Estimated by a model fitted to DFT

formula & symmetry & case & method & result \\
\hline
monoclinic HfO2 & - & Ta on Hf's site next to W on Hf's site & ML-estimated HSE06 & pair binding energy at total charge +1 0.06 eV \\
wurtzite GaN & P63mc & Fe interstitial in the first coordination shell of the W-on-Ga substitution & surrogate HSE06 & binding energy with pair and constituents neutral 0.83 eV \\
4H-SiC & - & In_Si-Mn_i pair & ML-predicted HSE06 & binding energy in the neutral charge state 2.5 eV \\
wurtzite AlN & P63mc & nearest-neighbour pair of substitutional Zn on the Al site and Sb at a site normally held by Al & estimated HSE06 & binding energy with the Fermi level at the valence band's top 0.1 eV \\